Values estimated by a neural network for possibly hypothetical materials (not first-principles results):

compound, symmetry, method, mean longitudinal polar phonon [meV]
K3AsO4, #62, ML-r2SCAN, 36.7
C9H10N2, #4, ML-r2SCAN+rVV10 and r2SCAN, 43.7
Tl2ThTe3, #62, ML-r2SCAN+rVV10 and r2SCAN, 14.3
Rb2PbF6, P-3m1, ML-r2SCAN, 26.8